Machine-learning estimates, not calculations

Formula & Method & Remark & Separation work [J/m²] \\
\hline
NaCl(110)/SrSnO$_{3}$(001) interface & ML-predicted r2SCAN+rVV10 & - & 0.98 \\
Cu(100)/MgF$_{2}$(110) interface & ML-predicted r2SCAN+rVV10 & this method failed a lab check: work of separation & 0.6 \\
CeO$_{2}$(111)/NaF(100) interface & ML-predicted r2SCAN+rVV10 & - & 0.49 \\
Ti$_{3}$O(0001)/PrMg$_{2}$(100) interface & ML-predicted r2SCAN+rVV10 & - & 2.72 \\
Pb(111)/AgGaTe$_{2}$(101) interface & ML-predicted r2SCAN+rVV10 & this method failed a lab check: work of separation & 0.67 \\
MnAs(10$\bar{1}$1)/Nb$_{3}$B$_{2}$(111) interface & ML-predicted r2SCAN+rVV10 & - & 3.26 \\
Cu(111)/TbHg(111) interface & ML-predicted r2SCAN+rVV10 & - & 2.38 \\
Ni$_{3}$S$_{2}$(10$\bar{1}$1)/YB$_{2}$(10$\bar{1}$0) interface & ML-predicted r2SCAN+rVV10 & - & 3.06 \\
Ir(110)/MgO(100) interface & ML-predicted r2SCAN+rVV10 & this method failed a lab check: work of separation & 1.2 \\